Predictions of a model fitted to DFT for materials that may not exist

We ran ML-r²SCAN on MnCuLu (F4̄3m) and found that its degree of spin polarisation at the Fermi energy is -11 %. We ran ML-r²SCAN+rVV10 on Ga₁₉Ge₂Se₄₂Te₃₇ glass (remark: a learned potential made the glass) and found that its mean coordination number ⟨r⟩ is 2.7. When TiV3Pb2O10 (P-1) is calculated with ML-r²SCAN+U, the crystallographic density Dx is 6.04 g/cm^3. We ran ML-r²SCAN on LaFe2Ge2 (I4/mmm) and found that its resistivity–mean free path product along the best axis is 18.7 ×10⁻¹⁶ Ω m².